amorphous SiO2/HfO2 stack with an oxide layer whose cations are 75% niobium and 25% tin
functional: ML-r2SCAN
remark: a learned potential made the glass; this method failed a lab check; the HfO2 is largely crystalline
Vth change: -0.22 V

amorphous SiO2/HfO2 stack with an oxide layer whose cations are 75% indium and 25% tellurium
functional: ML-r2SCAN
remark: a learned potential made the glass; this method failed a lab check; the HfO2 is largely crystalline
Vth change: -0.25 V

amorphous SiO2/HfO2 stack with an oxide layer whose cations are 75% strontium and 25% praseodymium
functional: ML-r2SCAN
remark: a learned potential made the glass; this method failed a lab check; the HfO2 is largely crystalline
Vth change: -1.05 V

amorphous SiO2/HfO2 stack with an oxide layer whose cations are 75% tantalum and 25% protactinium
functional: ML-r2SCAN
remark: a learned potential made the glass; this method failed a lab check; the HfO2 is largely crystalline
Vth change: -0.21 V

a-SiO2/(Ge,Sc)Ox/a-HfO2 (interlayer with Ge:Sc = 50:50 and 3.6×10¹⁴ cations cm⁻²)
functional: ML-r2SCAN
remark: a learned potential made the glass; this method failed a lab check; the HfO2 is largely crystalline
Vth change: -0.09 V

amorphous SiO2/HfO2 with an oxide layer of 75% La and 25% Be
functional: ML-r2SCAN
remark: a learned potential made the glass; this method failed a lab check; the HfO2 is largely crystalline
Vth change: -0.51 V

amorphous SiO2/HfO2 stack with an oxide layer whose cations are 75% lithium and 25% zirconium
functional: ML-r2SCAN
remark: a learned potential made the glass; this method failed a lab check; the HfO2 is largely crystalline
Vth change: -0.74 V

amorphous SiO2/HfO2 stack with an oxide layer whose cations are 75% germanium and 25% ytterbium
functional: ML-r2SCAN
remark: a learned potential made the glass; this method failed a lab check; the HfO2 is largely crystalline
Vth change: -0.09 V

amorphous SiO2/HfO2 stack with an oxide layer whose cations are 75% beryllium and 25% cerium
functional: ML-r2SCAN
remark: a learned potential made the glass; this method failed a lab check; the HfO2 is largely crystalline
Vth change: -0.15 V

amorphous SiO2/HfO2 stack with an oxide layer whose cations are 75% yttrium and 25% molybdenum
functional: ML-r2SCAN
remark: a learned potential made the glass; this method failed a lab check; the HfO2 is largely crystalline
Vth change: -0.32 V

amorphous SiO2/HfO2 stack with an oxide layer whose cations are 75% gallium and 25% thorium
functional: ML-r2SCAN
remark: a learned potential made the glass; this method failed a lab check; the HfO2 is largely crystalline
Vth change: 0.02 V

a-SiO2/UO_x/a-HfO2 (10.9×10¹⁴ U atoms/cm² in the interlayer)
functional: ML-r2SCAN
remark: a learned potential made the glass; this method failed a lab check; the HfO2 is largely crystalline
Vth change: -0.26 V

amorphous SiO2/HfO2 stack with an oxide layer whose cations are 75% yttrium and 25% dysprosium
functional: ML-r2SCAN
remark: a learned potential made the glass; this method failed a lab check; the HfO2 is largely crystalline
Vth change: -0.39 V

amorphous SiO2/HfO2 with an oxide layer of Tm
functional: ML-r2SCAN
remark: a learned potential made the glass; this method failed a lab check; the HfO2 is largely crystalline
Vth change: -0.24 V

amorphous SiO2/HfO2 stack with an oxide layer whose cations are 75% tin and 25% europium
functional: ML-r2SCAN
remark: a learned potential made the glass; this method failed a lab check; the HfO2 is largely crystalline
Vth change: -0.12 V

amorphous SiO2/HfO2 with an oxide layer of 75% Mo and 25% U
functional: ML-r2SCAN
remark: a learned potential made the glass; this method failed a lab check; the HfO2 is largely crystalline
Vth change: -0.24 V

amorphous SiO2/HfO2 stack with an oxide layer whose cations are 75% boron and 25% ytterbium
functional: ML-r2SCAN
remark: a learned potential made the glass; this method failed a lab check; the HfO2 is largely crystalline
Vth change: -0.16 V

amorphous SiO2/HfO2 with an oxide layer of 75% Mg and 25% Po
functional: ML-r2SCAN
remark: a learned potential made the glass; this method failed a lab check; the HfO2 is largely crystalline
Vth change: -0.64 V

a-SiO2/TlO_x/a-HfO2 (3.6×10¹⁴ Tl atoms/cm² in the interlayer)
functional: ML-r2SCAN
remark: a learned potential made the glass; this method failed a lab check; the HfO2 is largely crystalline
Vth change: -1.16 V

amorphous SiO2/HfO2 stack with an oxide layer whose cations are 50% lithium and 50% uranium
functional: ML-r2SCAN
remark: a learned potential made the glass; this method failed a lab check; the HfO2 is largely crystalline
Vth change: -0.59 V

amorphous SiO2/HfO2 stack with an oxide layer whose cations are 75% vanadium and 25% germanium
functional: ML-r2SCAN
remark: a learned potential made the glass; this method failed a lab check; the HfO2 is largely crystalline
Vth change: -0.19 V

amorphous SiO2/HfO2 stack with an oxide layer whose cations are 75% calcium and 25% tantalum
functional: ML-r2SCAN
remark: a learned potential made the glass; this method failed a lab check; the HfO2 is largely crystalline
Vth change: -0.70 V

amorphous SiO2/HfO2 stack with an oxide layer whose cations are 75% niobium and 25% promethium
functional: ML-r2SCAN
remark: a learned potential made the glass; this method failed a lab check; the HfO2 is largely crystalline
Vth change: -0.23 V

amorphous SiO2/HfO2 stack with an oxide layer whose cations are 75% promethium and 25% lead
functional: ML-r2SCAN
remark: a learned potential made the glass; this method failed a lab check; the HfO2 is largely crystalline
Vth change: -0.67 V

amorphous SiO2/HfO2 stack with an oxide layer whose cations are 75% titanium and 25% tungsten
functional: ML-r2SCAN
remark: a learned potential made the glass; this method failed a lab check; the HfO2 is largely crystalline
Vth change: -0.15 V

amorphous SiO2/HfO2 with an oxide layer of 50% La and 50% W
functional: ML-r2SCAN
remark: a learned potential made the glass; this method failed a lab check; the HfO2 is largely crystalline
Vth change: -0.42 V

amorphous SiO2/HfO2 stack with an oxide layer whose cations are 75% germanium and 25% neodymium
functional: ML-r2SCAN
remark: a learned potential made the glass; this method failed a lab check; the HfO2 is largely crystalline
Vth change: -0.20 V

amorphous SiO2/HfO2 with an oxide layer of 50% Rb and 50% Tb
functional: ML-r2SCAN
remark: a learned potential made the glass; this method failed a lab check; the HfO2 is largely crystalline
Vth change: -1.21 V

amorphous SiO2/HfO2 stack with an oxide layer whose cations are 75% indium and 25% tin
functional: ML-r2SCAN
remark: a learned potential made the glass; this method failed a lab check; the HfO2 is largely crystalline
Vth change: -0.13 V

amorphous SiO2/HfO2 stack with an oxide layer whose cations are 75% tantalum and 25% lithium
functional: ML-r2SCAN
remark: a learned potential made the glass; this method failed a lab check; the HfO2 is largely crystalline
Vth change: -0.49 V

amorphous SiO2/HfO2 stack with an oxide layer whose cations are 75% tungsten and 25% cesium
functional: ML-r2SCAN
remark: a learned potential made the glass; this method failed a lab check; the HfO2 is largely crystalline
Vth change: -0.86 V

amorphous SiO2/HfO2 stack with an oxide layer whose cations are 75% zirconium and 25% germanium
functional: ML-r2SCAN
remark: a learned potential made the glass; this method failed a lab check; the HfO2 is largely crystalline
Vth change: -0.09 V